At the ML-TASK level, LaScGaN₃ (Cc) shows an estimated band gap of 3.30 eV.
According to ML-r2SCAN, Ti₉Nb₇Fe₂₄ (R3̄) has an estimated band gap of 0.00 eV.
At the ML-r2SCAN level, La2Au4Ga3Si (P-4m2) shows an estimated band gap of 0.00 eV.
According to ML-r2SCAN+D4, AgAlO₂ (Cmm2) has an estimated band gap of 1.40 eV.